Estimated by a model fitted to DFT

* C (Fd-3m), extra Li atom between lattice sites in the first coordination shell of a single Bi atom replacing C: surrogate HSE06 (remark: shallow levels aren't counted) 0/-1 level, VBM-referenced 4.94 eV
* hafnon, HfSiO4, tantalum in place of one silicon atom next to tantalum substituting for silicon: ML-estimated HSE06 (remark: shallow levels aren't counted) 0/-1 ionization level above the VBM 5.73 eV
* bulk hexagonal BN, Fe on B's site next to Ti on B's site: ML-estimated HSE06 (remark: shallow levels aren't counted) thermodynamic +1/0 level above the valence band 2.09 eV
* diamond cubic Si, nearest-neighbour configuration of C on the Si sublattice and Ag at a site normally held by Si: surrogate HSE06 (remark: shallow levels aren't counted) 0/-1 ionization level above the VBM 0.65 eV
* 4H-SiC, As on C's site next to Se on C's site: ML-estimated HSE06 (remark: shallow levels aren't counted) thermodynamic +2/+1 level above the valence band 2.16 eV
* polar orthorhombic HfO2, yttrium at a hafnium site paired with a potassium interstitial: ML-HSE06 (remark: shallow levels aren't counted) ε(0/-2) above the valence band maximum 5.75 eV
* α-Al2O3, Ba on Al's site next to Si on Al's site: surrogate HSE06 (remark: shallow levels aren't counted) transition level above valence band (0/-2) 7.29 eV
* hexagonal La2O3, Be substituting for La in the first coordination shell of a single Hf atom replacing La: estimated HSE06 (remark: shallow levels aren't counted) 0/-2 level, VBM-referenced 4.89 eV
* wurtzite AlN, 1NN complex of Hf on the Al sublattice with a single P atom replacing Al: ML-estimated HSE06 (remark: shallow levels aren't counted) energy of the +3/+1 transition above the valence band top 3.05 eV
* InGaZnO4 (P2/m), interstitial Mn atom immediately neighbouring an empty In lattice site, an ordered alloy: ML-HSE06 (remark: shallow levels aren't counted) location of ε(+2/+1) above the valence band edge 1.11 eV
* cubic ZnS, complex of a B atom occupying a Zn site and interstitial N: estimated HSE06 (remark: shallow levels aren't counted) +1/0 level, VBM-referenced 0.77 eV
* cubic Sc2O3 (Ia-3), nearest-neighbor pair of a F interstitial and Ca substituting for Sc: estimated HSE06 (remark: shallow levels aren't counted) -1/-2 level, VBM-referenced 1.64 eV
* zinc-blende InP, V_P vacancy paired with a Cl_i interstitial: ML-predicted HSE06 (remark: shallow levels aren't counted) energy of the +2/0 transition above the valence band top 0.63 eV
* monoclinic ZrO2 (P21/c), substitutional germanium on the zirconium sublattice next to an extra, interstitial carbon atom: ML-estimated HSE06 (remark: shallow levels aren't counted) thermodynamic charge transition level (-2/-4) from the valence band 4.48 eV
* Si2N2O (Cmc21), Ba_Si-Sc_Si complex: ML-predicted HSE06 (remark: shallow levels aren't counted) +1/0 charge-state transition energy above the VBM 0.49 eV
* α-quartz SiO2 (P3221), Mg_Si-Na_Si pair: ML-HSE06 (remark: shallow levels aren't counted) transition level above valence band (+1/0) 1.53 eV
* wurtzite GaN, Ni on Ga's site next to interstitial H: ML-predicted HSE06 (remark: shallow levels aren't counted) transition level above valence band (+1/0) 0.07 eV
* quartz-type GeO2, substitutional Sn on the Ge site directly beside the N-on-O substitution: surrogate HSE06 (remark: shallow levels aren't counted) transition level above valence band (+2/+1) 1.41 eV
* wurtzite ZnO (P63mc), B_Zn substitutional defect and Mo at a site normally held by Zn side by side: ML-HSE06 (remark: shallow levels aren't counted) transition level for +4/+3 relative to the VBM 0.57 eV
* cubic yttrium(III) oxide, vanadium at an interstitial site complexed with yttrium-site beryllium: estimated HSE06 hybrid DFT (remark: shallow levels aren't counted) transition level ε(1+/0) measured from the VBM 3.71 eV
* beta-Si3N4, Li in place of one Si atom next to interstitial H: surrogate HSE06 (remark: shallow levels aren't counted) energy of the -1/-2 transition above the valence band top 1.66 eV
* wurtzite BeO, H_i defect in the first coordination shell of C at a site normally held by O: surrogate HSE06 (remark: shallow levels aren't counted) E(+1/0) − E_VBM 2.32 eV
* molybdenite (MoS2) (P63/mmc), boron replacing a molybdenum atom paired with oxygen in place of one sulfur atom: ML-predicted HSE06 (remark: shallow levels aren't counted) transition level above valence band (-1/-2) 0.7 eV
* zircon, ZrSiO4, Li substituting for Zr in the first coordination shell of the Mn-on-Zr substitution: ML-HSE06 (remark: shallow levels aren't counted) -1/-2 ionization level above the VBM 1.59 eV
* β-Ga2O3, nearest-neighbour configuration of the F_i defect and one Mg atom in place of a host Ga atom: ML-predicted HSE06 (remark: shallow levels aren't counted) (+1/0) level measured from the valence band maximum 0.49 eV
* bixbyite In2O3 (Ia-3), Co at an interstitial site as a nearest neighbour of Ca substituting for In: ML-predicted HSE06 (remark: shallow levels aren't counted) ε(+1/0) referenced to the valence band edge 2.42 eV
* zinc-blende SiGe (F-43m, #216), defect pair of nitrogen at the germanium position and vanadium at the silicon position, long-range-ordered alloy: ML-predicted HSE06 hybrid DFT (remark: shallow levels aren't counted) transition level above valence band (-1/-2) 1.06 eV
* 2H-WSe2 (P63/mmc), one Zr atom in place of a host W atom adjacent to Re at a site normally held by W: ML-predicted HSE06 (remark: shallow levels aren't counted) 0/-1 level, VBM-referenced 0.17 eV
* zinc-blende GaAs, Zr on the Ga sublattice paired with a single Br atom replacing As at nearest-neighbour distance: ML-predicted HSE06 (remark: shallow levels aren't counted) thermodynamic +3/+1 level above the valence band 0.6 eV
* Hf0.5Zr0.5O2 in hafnia's polar orthorhombic form, with Hf and Zr in alternate (001) planes, first-neighbour pair formed by a single Cd atom replacing Hf and one Cu atom in place of a host Zr atom: ML-estimated HSE06 (remark: shallow levels aren't counted) position of the -2/-3 level above the VBM 1.59 eV
* rutile SnO2, Li on Sn's site next to Sb on Sn's site: ML-HSE06 (remark: shallow levels aren't counted) 0/-1 level, VBM-referenced 0.98 eV
* diamond-cubic Ge, single K interstitial immediately neighbouring one Te atom in place of a host Ge atom: ML-HSE06 (remark: shallow levels aren't counted) transition level above valence band (+3/+1) 0.47 eV